Machine-learning estimates, not calculations

compound; method; remark; result
Ce(111) on Ta-ended TaN(0001) (ε-TaN structure); ML-predicted r2SCAN+rVV10; this method has passed no lab check, and failed one on pairs that react; interfacial cleavage energy 4 J/m2
film of cubic SrHg(100) on cubic ZrMo2(111); ML-predicted r2SCAN+rVV10; -; work of separation (WoS) 2.7 J/m2